ML-r²SCAN+U predicts that triclinic Cu5O24P6TiZn [P1] has an average electron effective mass of 9 mₑ.

ML-r2SCAN meta-GGA predicts that AcBe3As3 [R-3] has an average electron effective mass of 0.5 mₑ.